Machine-learning estimates, not calculations

tetragonal AlInP2(100) [zincblende (110)] on a cubic ZnAl2O4(110) substrate
functional: ML-r2SCAN+rVV10
work of separation W_sep: 1.7 J/m²

cubic LaCd(111) on a cubic MgAg(111) substrate
functional: ML-r2SCAN+rVV10
work of separation W_sep: 2.06 J/m²

orthorhombic SrNbO3(010) on a cubic GaP(110) substrate
functional: ML-r2SCAN+rVV10
remark: this method failed a lab check: work of separation
work of separation W_sep: 1.22 J/m²

Hf(0001)/α-silicon nitride-type Si3N4(10−10) interface
functional: ML-r2SCAN+rVV10
remark: this method failed its lab check
work of separation W_sep: 3.46 J/m²

Pm-3m BaNbO3(111) on R-3 NaBiO3(0001)
functional: ML-r2SCAN+rVV10
remark: this method failed a lab check: work of separation
work of separation W_sep: 6.86 J/m²

tetragonal AgGaS2(110) on a tetragonal PtS(110) substrate
functional: ML-r2SCAN+rVV10
work of separation W_sep: 0.84 J/m²

cubic GaAs(100) on a tetragonal AgAlS2(101) substrate
functional: ML-r2SCAN+rVV10
work of separation W_sep: 0.97 J/m²

cubic ThN(111) on an orthorhombic InI(001) substrate
functional: ML-r2SCAN+rVV10
remark: this method failed a lab check: work of separation
work of separation W_sep: 1.43 J/m²

cubic LuMg(110) on a half-Heusler YNiSb(110) substrate
functional: ML-r2SCAN+rVV10
remark: this method failed a lab check: work of separation
work of separation W_sep: 2.25 J/m²

P42/mnm SnO2(101) on Pnnm FeP2(010)
functional: ML-r2SCAN+rVV10
work of separation W_sep: 2.42 J/m²

orthorhombic Ca2Sn(100) on an α-CdP2(010) substrate
functional: ML-r2SCAN+rVV10
work of separation W_sep: 1.53 J/m²

tetragonal Zr5Te4(110) on a cubic Na2S(110) substrate
functional: ML-r2SCAN+rVV10
remark: this method failed a lab check: work of separation
work of separation W_sep: 0.58 J/m²